Predictions of a model fitted to DFT (not first-principles results):

AlReVO6 (P42nm)
functional: ML-r2SCAN+U
largest spin magnetic moment in an atom-centered sphere: 1.32 Bohr magnetons

Ti2Cr2Ge2N (C2/m)
functional: ML-DFT (r2SCAN)
largest spin magnetic moment in an atom-centered sphere: 2.23 Bohr magnetons

Ba2InCoO5 (P21/c)
functional: ML-r2SCAN+U
largest spin magnetic moment in an atom-centered sphere: 2.81 Bohr magnetons

ZrCr2Bi (Cmcm)
functional: ML-DFT (r2SCAN)
largest spin magnetic moment in an atom-centered sphere: 3.26 Bohr magnetons

ScFe2Zr9 (C2)
functional: ML-DFT (r2SCAN)
largest spin magnetic moment in an atom-centered sphere: 1.73 Bohr magnetons

Te2NbNiS4 (Fddd)
functional: ML-r2SCAN+rVV10
largest spin magnetic moment in an atom-centered sphere: 0.64 Bohr magnetons

SbOsSi4 (Cmmm)
functional: ML-DFT (r2SCAN)
largest spin magnetic moment in an atom-centered sphere: 0.35 Bohr magnetons

K2ReF6 (R-3m)
functional: ML-DFT (r2SCAN)
largest spin magnetic moment in an atom-centered sphere: 1.49 Bohr magnetons

Cs2NaEuFe6S3Br12 (P-1)
functional: ML-r2SCAN+rVV10
largest spin magnetic moment in an atom-centered sphere: 6.22 Bohr magnetons

CoV4Ge5 (P4/mmm)
functional: ML-DFT (r2SCAN)
largest spin magnetic moment in an atom-centered sphere: 1.17 Bohr magnetons

Ga2Fe3IrSi4 (P-4m2)
functional: ML-DFT (r2SCAN)
largest spin magnetic moment in an atom-centered sphere: 1.29 Bohr magnetons

GaNiAl2 (Fm-3m)
functional: ML-DFT (r2SCAN)
largest spin magnetic moment in an atom-centered sphere: 0.32 Bohr magnetons

V5MoTc2 (I4/mmm)
functional: ML-DFT (r2SCAN)
largest spin magnetic moment in an atom-centered sphere: 0.55 Bohr magnetons

Pd2CuGe4 (R-3m)
functional: ML-DFT (r2SCAN)
largest spin magnetic moment in an atom-centered sphere: 0.40 Bohr magnetons

Co3Te2Bi2 (P-1)
functional: ML-DFT (r2SCAN)
largest spin magnetic moment in an atom-centered sphere: 1.44 Bohr magnetons

Mg6ZnFe2Ag8F26 (P42/m)
functional: ML-r2SCAN+U
largest spin magnetic moment in an atom-centered sphere: 3.55 Bohr magnetons

LaMnIrSn2 (P-62m)
functional: ML-DFT (r2SCAN)
largest spin magnetic moment in an atom-centered sphere: 3.90 Bohr magnetons

MnGeSe3 (P21/c)
functional: ML-r2SCAN+rVV10
largest spin magnetic moment in an atom-centered sphere: 4.26 Bohr magnetons

Mg14CrAg2Ir2Pd (Immm)
functional: ML-DFT (r2SCAN)
largest spin magnetic moment in an atom-centered sphere: 3.49 Bohr magnetons

Mn2Al6GaCo7 (P-3)
functional: ML-DFT (r2SCAN)
largest spin magnetic moment in an atom-centered sphere: 3.36 Bohr magnetons

LiCuSe (Pnma)
functional: ML-r2SCAN+rVV10
largest spin magnetic moment in an atom-centered sphere: 0.52 Bohr magnetons

Ti2Fe3Co12Ni18Ir2Rh3 (F-43m)
functional: ML-DFT (r2SCAN)
largest spin magnetic moment in an atom-centered sphere: 2.99 Bohr magnetons

NbNi (P31m)
functional: ML-DFT (r2SCAN)
largest spin magnetic moment in an atom-centered sphere: 0.38 Bohr magnetons

CeCuSi (Pnma)
functional: ML-DFT (r2SCAN)
largest spin magnetic moment in an atom-centered sphere: 0.87 Bohr magnetons